Machine-learning estimates, not calculations

{"formula": "wurtzite AlN", "sg": "P63mc", "case": "As on N's site next to interstitial Cl", "xc": "ML-estimated HSE06", "remark": "shallow levels aren't counted", "(2+/+) level relative to the valence band maximum [eV]": 0.93}
{"formula": "monoclinic HfO2", "sg": "P21/c", "case": "Fe on Hf's site next to Si on Hf's site", "xc": "surrogate HSE06", "remark": "shallow levels aren't counted", "(2+/+) level relative to the valence band maximum [eV]": 0.43}